Learned estimates of DFT results for possibly hypothetical materials (not first-principles results).

Compound, Symmetry, Functional, 13 component of the elastic stiffness tensor in Voigt notation [GPa]
PrHf15MnReSbO33, P21/m, ML-r²SCAN, 132
Ba7SbS5, Cmcm, ML-r2SCAN+rVV10, 23
ScV2NiPt2, P4/mmm, ML-r²SCAN, 132
Pm47Dy16Mn, Cm, ML-r²SCAN, 19